Estimates, from a fitted model

# ML-estimated energy of formation [eV/atom]; ML-estimated Debye temperature [K]; ML-estimated Young's modulus [GPa]; ML-estimated melting point [K]
Se4O4 = -0.55 190 27.5 496
ReRb2Br6 = -1.2 120 18.1 874
GaRb3Sb2 = -0.50 140 19.1 868
MoNa3N3 = -0.47 390 68 1033
CaV4Pb2W6O25 = -2.3 350 122 1474
KSe = -1.1 190 22.5 876
Sb2H = 0.12 180 32.4 505
NiFe3C = 0.02 400 183 1386